β-Al$_{0.5}$In$_{0.25}$Ga$_{1.25}$O$_3$/β-AlIn$_x$Ga$_{1-x}$O$_3$ (x = 0.25), strained to β-Al$_{1.5}$In$_{0.25}$Ga$_{0.25}$O$_3$ (−201) by an ML model of a dielectric-dependent hybrid + spin-orbit coupling (remark: this method failed a lab check) → valence band offset (β-Al$_{0.5}$In$_{0.25}$Ga$_{1.25}$O$_3$ relative to β-AlIn$_{0.25}$Ga$_{0.75}$O$_3$) 0.21 eV
SrHfO$_3$/LaScO$_3$, strained to KTaO$_3$ (001) by an ML model of a dielectric-dependent hybrid + spin-orbit coupling (remark: this method failed a lab check) → valence band offset (SrHfO$_3$ relative to LaScO$_3$) -0.56 eV
β-AlGaO$_3$/β-(Al$_x$Ga$_{1-x}$)$_2$O$_3$ (x = 0.75), strained to β-Al$_{0.5}$Ga$_{1.5}$O$_3$ (010) by an ML model of a dielectric-dependent hybrid + spin-orbit coupling (remark: this method failed a lab check) → valence band offset (β-AlGaO$_3$ relative to β-Al$_{1.5}$Ga$_{0.5}$O$_3$) 0.13 eV
β-Al0.75Ga1.25O3/β-Al1.25In0.5Ga0.25O3 on β-In0.25Ga1.75O3(010) by an ML model of a dielectric-dependent hybrid + spin-orbit coupling (remark: this method failed a lab check) → valence band offset (β-Al$_{0.75}$Ga$_{1.25}$O$_3$ relative to β-Al$_{1.25}$In$_{0.5}$Ga$_{0.25}$O$_3$) 0.20 eV